The numbers that follow are not calculations or measurements: all are machine-learned estimates of what the specified method would give. Some random noise has been added.

Checked the ML-r2SCAN segregation energy (final minus initial energy as the dopant leaves the semiconductor interior for the best interface site) for one vanadium atom in an interstitial position located at the SiGe(001)/CaGe boundary (remark: an idealized interface) and got about -1.27 eV.
ML-r2SCAN interface segregation energy for the Bi-on-Si substitution at the interface of Zn on Si(110) (remark: an idealized interface): about -1.5 eV.
For one Sc atom in an interstitial position at the interface between Ti3Cu4 and Si(110) (remark: an idealized interface), the interfacial dopant segregation energy expected from ML-r2SCAN is about -3.2 eV.
Applied to B at an interstitial site at the boundary between Si(111) and a film of Mg (remark: an idealized interface), ML-r2SCAN gives the interface segregation energy (lowest-energy interface site minus semiconductor bulk site) as -4.2 eV.
Applied to the In_Ge substitutional defect at the interface of Ca5Au3 (relaxed from COD 1510483) on Ge(111) (remark: an idealized interface), ML-r2SCAN gives the interface segregation energy (lowest-energy interface site minus semiconductor bulk site) as -0.5 eV.
Applied to RhGe on Si(001) with Be substituting for Si at the interface (remark: an idealized interface), ML-r2SCAN gives the bulk-to-interface transfer energy (dopant energy at the best interface site minus that in the semiconductor) as about -2.0 eV.
The segregation energy (dopant energy at the best interface site minus that inside the semiconductor) obtained with ML-r2SCAN for one N atom in an interstitial position at the plane of contact between Ni4B3 and Si(001) (remark: an idealized interface) is -1.4 eV.
Property: energy of segregation (dopant at the optimal interface site minus dopant in the semiconductor); system: an interstitial Cu atom placed at the NbAu2-on-Si(001) interface (remark: an idealized interface); ML-r2SCAN value: about -1.4 eV.
The ML-r2SCAN value of the best-site segregation energy (interface minus semiconductor interior) for an interface between amorphous Al2O3 and Si3Ge(001) containing In at a site normally held by Si (remark: an idealized interface; a learned potential made the glass) is about -1.0 eV.
The value we adopt for the ML-r2SCAN bulk-to-interface transfer energy (dopant energy at the best interface site minus that in the semiconductor) of an interstitial Zn atom at the interface between Cd (hcp) and SiGe(110) (remark: an idealized interface) is about -1.5 eV.
Using ML-r2SCAN, we find that the interfacial dopant segregation energy for the O_i defect at the buried interface of Yb3Si5 (AlB2 type with ordered vacancies)-covered SiGe(001) (remark: an idealized interface) is -1.7 eV.
For reference, the ML-r2SCAN segregation energy (energy change on moving the dopant from inside the semiconductor to its most stable interface site) for an interstitial Co atom at the interface between Mo (bcc) and Ge(001) (remark: an idealized interface) is about -2.6 eV.
The entry for the Sc interstitial at the Ge(111) face beneath a layer of GdSi2 (remark: an idealized interface) records the ML-r2SCAN segregation energy (dopant energy at the best interface site minus that inside the semiconductor) as about -2.1 eV.
Checked the ML-r2SCAN segregation energy (negative when the best interface site is more stable than a site inside the semiconductor) for substitutional In on the Si site at the Si(110) face beneath a layer of TaV2 (remark: an idealized interface) and got about -1.36 eV.
